Neither calculated nor measured, every value below is a machine-learned model's estimate of what the named method would find. Some random noise has been added.

For the O-Na pair (O_{i}–Na_{Ti}) in rutile (TiO2), the binding energy E_b (neutral defects, positive if bound) at the ML-predicted HSE06 hybrid DFT level of theory is 0.6 eV.
According to ML-predicted HSE06 hybrid DFT, the pair binding energy (positive means attraction) for neutral defects for a pair made of hydrogen on the nitrogen site and vanadium on the boron site in h-BN equals about 6.20 eV.
The ML-predicted HSE06 hybrid DFT prediction for the binding energy (positive if they attract) (between neutral defects) of a vacancy of O next to Ba on Ge's site in alpha-quartz GeO2 (P3121) is 5.37 eV.
Note on the interface between Sn(100) and tetragonal zirconia-structured ZrO<sub>2</sub>(001) containing Al at an areal density of 3.5 nm^-2 (remark: not checked against measurements): relaxed adhesion energy (work per area to split the interface, minimized over which surface keeps the impurity) with ML-predicted r2SCAN meta-GGA is 0.73 J/m2.
The table lists the ML-predicted r2SCAN meta-GGA interfacial work of separation for the Sn(100)/β-gallia-structured Al<sub>2</sub>O<sub>3</sub>(100) junction incorporating 8.2 atoms/nm² of Ti (remark: not checked against measurements) as 0.4 J/m2.
In the case of an overlayer of Ir(001) on β-gallia-structured Al<sub>2</sub>O<sub>3</sub>(100) with 3.1 atoms of N per square nanometre at the buried interface (remark: not checked against measurements), the relaxed separation work from ML-predicted r2SCAN meta-GGA is 0.10 J/m2.
